Values estimated by a neural network (not calculations)

formula & symmetry & system & theory & remark & result \\
\hline
NiAl (110) contact to ML arsenene & - & - & ML-r2SCAN+rVV10 with HSE06 band edges & this method failed a lab check & ΦBn 0.66 eV \\
MgCdZn2O4 & I-42m & - & ML-DFT-r2SCAN & - & G 34.8 GPa \\
Na2O (110)/Rh (001) interface & - & - & ML-r2SCAN+rVV10 with HSE06 band edges & - & ΦBn 0.97 eV \\
BaLaAgSeS2 & Cmcm & - & ML-r2SCAN+rVV10 & - & effective mass (holes) 1.11 m0 \\
SrLaCuSeS2 & Cmcm & - & ML-r2SCAN+rVV10 & without LO-TO splitting & highest-frequency Γ mode without LO–TO splitting 269 1/cm \\
Dy5Al4Tl3Cu9 & F-43m & - & ML-DFT-HSE06 & 4f levels left out & predicted Eg 0.00 eV \\
YVO4 (110)/Rh (111) interface & - & - & ML-r2SCAN+rVV10 with HSE06 band edges & - & ΦBn 0.65 eV \\
MnPbO4 & I41md & - & ML-r2SCAN+U & - & effective mass (holes) 2.18 m0 \\
AlPd & P4/mmm & - & ML-DFT-PBEsol & - & bulk resistivity at room temperature 6.4 μΩ·cm \\
Sc(0001) on VSi-ended V3Si(001) (A15 structure) & - & - & ML-r2SCAN+rVV10 & this method failed a lab check & interfacial cleavage energy 3.63 J/m^2 \\
DyErTeBr2O & P-1 & - & ML-DFT-r2SCAN & without LO-TO splitting & highest-frequency Γ mode without LO–TO splitting 542 1/cm \\
Ca2NiMoO6 & P21/m & - & ML-DFT-HSE06 & - & predicted Eg 2.98 eV \\
NaAu3Cd6Ga4S14 & C2 & - & ML-DFT-r2SCAN & - & predicted Eg 1.42 eV \\
platinum containing dissolved barium at 650 kelvin & - & - & ML-DFT-r2SCAN & - & intergranular segregation free energy -1.95 eV \\
CrCl & P63/mmc & (10-13) surface & ML-DFT-r2SCAN & - & specific surface energy 0.04 J/m^2 \\
SrSiO3(1 0 2) surface & Pnma & from the bulk band edges & ML-DFT-r2SCAN & - & ionisation energy 6.21 eV \\